Neural-network predictions for possibly hypothetical materials

Cs₄ScFeNiF₁₂ [No. 108] by ML-r2SCAN+U+rVV10 -> stiffness matrix element C66 22.0 GPa
Mo2Ir3Hf [P4/mmm] by ML-r2SCAN -> stiffness matrix element C66 99.1 GPa
Eu3Au3Al8 [C2/m] by ML-r2SCAN -> stiffness matrix element C66 52.2 GPa
MnNiCoPt [No. 139] by ML-r2SCAN -> stiffness matrix element C66 134.0 GPa